Surrogate-model predictions

With ML-estimated r2SCAN+rVV10, we obtain for IrO<sub>2</sub> (100) [P4<sub>2</sub>/mnm] on a MgB<sub>4</sub> (101) [Pnma] substrate (remark: this method failed a lab check: work of separation) a work of separation of 3.13 J m-2.

With ML-estimated r2SCAN+rVV10, we obtain for P63/mmc RhTe(10-10) on P-62m Pd2Si(10-10) a work of separation of 1.74 J m-2.

Calculations on RuAl (110) in contact with ZnO (10−10) (wurtzite type) with ML-estimated r2SCAN+rVV10 (remark: this method failed a lab check: a work of adhesion's change between two substrates) yield a work of separation of 1.92 J m-2.

With ML-estimated r2SCAN+rVV10, we obtain for P63/mmc Lu(10-10) on P42/mnm MgF2(110) (remark: this method failed a lab check: work of separation) a work of separation of 1.1 J m-2.

With ML-estimated r2SCAN+rVV10, we obtain for PtSb (10-11) [P6<sub>3</sub>/mmc] on a CoAl (110) [Pm-3m] substrate a work of separation of 2.7 J m-2.

With ML-estimated r2SCAN+rVV10, we obtain for YSi<sub>2</sub> (001) [I4<sub>1</sub>/amd] on a CaZrO<sub>3</sub> (010) [Pnma] substrate (remark: this method failed a lab check: work of separation) a work of separation of 1.25 J m-2.

With ML-estimated r2SCAN+rVV10, we obtain for YNi<sub>2</sub> (111) [Fd-3m] on a V<sub>5</sub>Si<sub>3</sub> (110) [I4/mcm] substrate a work of separation of 3.9 J m-2.

Calculations on Fm-3m Co(110) on R-3m RbPrSe2(0001) with ML-estimated r2SCAN+rVV10 (remark: this method failed a lab check: work of separation) yield a work of separation of 0.42 J m-2.

Calculations on TaN (10-10) [P-6m2] on a HgCdTe<sub>2</sub> (001) [P-4m2] [zincblende (100)] substrate with ML-estimated r2SCAN+rVV10 (remark: this method failed a lab check: work of separation) yield a work of separation of 0.38 J m-2.

Calculations on Nb<sub>2</sub>C (100) [Pnma] on a ScSb (100) [Fm-3m] substrate with ML-estimated r2SCAN+rVV10 yield a work of separation of 2.2 J m-2.

With ML-estimated r2SCAN+rVV10, we obtain for YNi<sub>2</sub> (111) [Fd-3m] on a ZnTe (111)A [F-43m] substrate (remark: this method failed a lab check: work of separation) a work of separation of 2.26 J m-2.

With ML-estimated r2SCAN+rVV10, we obtain for P4/mmm SrNb4O6(001) on F-43m ScAuSn(100) (remark: this method failed a lab check: work of separation) a work of separation of 1.17 J m-2.

Calculations on Si (111) [Fd-3m] on a MgAl<sub>2</sub>Se<sub>4</sub> (0001) [R-3m] substrate with ML-estimated r2SCAN+rVV10 yield a work of separation of 0.43 J m-2.

Calculations on Al (111) [Fm-3m] on an AlInAs<sub>2</sub> (100) [P-4m2] [zincblende (110)] substrate with ML-estimated r2SCAN+rVV10 (remark: this method failed a lab check: work of separation) yield a work of separation of 0.97 J m-2.

Calculations on Sr (10-10) [P6<sub>3</sub>/mmc] on a MgF<sub>2</sub> (110) [P4<sub>2</sub>/mnm] substrate with ML-estimated r2SCAN+rVV10 (remark: this method failed a lab check: work of separation) yield a work of separation of 0.64 J m-2.

Calculations on V<sub>3</sub>Sb (110) [Pm-3n] on a ZrC (100) [Fm-3m] substrate with ML-estimated r2SCAN+rVV10 yield a work of separation of 3.7 J m-2.

With ML-estimated r2SCAN+rVV10, we obtain for Os (0001) in contact with ZrO<sub>2</sub> (110) (polar orthorhombic hafnia structure) (remark: this method failed a lab check: a work of adhesion's change between two substrates) a work of separation of 1.97 J m-2.

Calculations on Pm-3m ZrRu(100) on Im-3m Fe(110) with ML-estimated r2SCAN+rVV10 yield a work of separation of 4.26 J m-2.

Calculations on Pnnm CrB4(100) on Fm-3m Cu(111) with ML-estimated r2SCAN+rVV10 yield a work of separation of 3.52 J m-2.

Calculations on V<sub>3</sub>Si (110) [Pm-3n] on a Nb<sub>4</sub>N<sub>5</sub> (001) [I4/m] substrate with ML-estimated r2SCAN+rVV10 yield a work of separation of 4.01 J m-2.

Calculations on I4/mmm NbGa3(101) on C2/m NbAs2(001) with ML-estimated r2SCAN+rVV10 yield a work of separation of 2.6 J m-2.

Calculations on NaRhO<sub>2</sub> (0001) [R-3m] on a GaN (0001)B [P6<sub>3</sub>mc] substrate with ML-estimated r2SCAN+rVV10 yield a work of separation of 1.91 J m-2.

With ML-estimated r2SCAN+rVV10, we obtain for Na (100) [Im-3m] on a ZnSnAs<sub>2</sub> (110) [I-42d] substrate (remark: this method failed a lab check: work of separation) a work of separation of 1.21 J m-2.

With ML-estimated r2SCAN+rVV10, we obtain for Cu<sub>3</sub>Au (100) [Pm-3m] on a NiSb (10-11) [P6<sub>3</sub>/mmc] substrate a work of separation of 2.83 J m-2.